Properties predicted by machine learning for materials that may not exist (not simulated directly):

* Ga$_{2}$B$_{6}$P$_{3}$N$_{13}$ [Cm, no. 8], (010)-oriented surface: ML-r2SCAN+rVV10 valence band maximum below the vacuum level 5.8 eV